# Values estimated by a neural network for real and hypothetical materials

Formula	Space group	System	Functional	Remark	VBM depth below vacuum [eV]
SbAlTe3	Cc	(010) surface	ML-DFT (r2SCAN)	-	5.17
As4 Cu3 K2 O12	#12	(401) face	ML-DFT (r2SCAN)	-	5.60
KNa2AgO2	Pnnm	(112) surface	ML-DFT (r2SCAN)	-	2.95
Ca2 O4 Th1	#55	(110) face	ML-r2SCAN+rVV10	-	4.18
Be3 Cl17 Hg3 S2 Sb3 Ta6	#8	(010) face	ML-r2SCAN+rVV10	-	5.08
F3 N3 Se3	#148	(01-12) face	ML-r2SCAN+rVV10	-	6.69
Al2 Be1 C2	#82	(112) face	ML-DFT-PBEsol	-	4.55
In1 O3 Rb3	#14	(100) face	ML-DFT (r2SCAN)	-	2.87
Al3 Cd1 Cs1 Dy1 Te8	#2	(103) face	ML-r2SCAN+rVV10	4f levels left out	5.09
ordered BaTe0.2Se0.8	#71	(011) face	ML-r2SCAN+rVV10	-	4.52
Na3P	P63/mmc	(0001) surface	ML-DFT (r2SCAN)	-	2.69
Be1 Hf1 I6	#8	(010) face	ML-DFT (r2SCAN)	-	6.51
ordered Sn0.125Ge0.875P2	#6	(001) face	ML-DFT (r2SCAN)	-	5.49
Ag3 Li1 O12 Ta4	#6	(310) face	ML-r2SCAN+rVV10	-	6.13
F17 La5 Sr1	#8	(20-1) face	ML-r2SCAN+rVV10	-	8.61
Na1 Nb3 O8	#59	(101) face	ML-DFT (r2SCAN)	-	7.13